| Crystal | Functional | Remark | Work of separation [J/m²] |
|---|---|---|---|
| ScPt3(111) on top of Rb2HgO2(001) | ML-r2SCAN+rVV10 | this method failed a lab check | 0.5 |
| SiO2(101) [P4_12_12] on top of NbIr(100) | ML-r2SCAN+rVV10 | this method failed a lab check | 3.0 |
| hexagonal La(0001) on top of Ba2NF(0001) | ML-r2SCAN+rVV10 | this method failed a lab check | 1.0 |
| P42/mnm SnO2(100) on Cmc21 Si2N2O(010) | ML-r2SCAN+rVV10 | this method failed a lab check | 2.1 |